Predictions of a model fitted to DFT for real and hypothetical materials (not simulated directly):

| Compound | Symmetry | Functional | Bare conduction-electron plasma energy Ep [eV] |
|---|---|---|---|
| rhombohedral Mn2Pd3As | R-3m, no. 166 | ML-DFT-r2SCAN | 3.7 |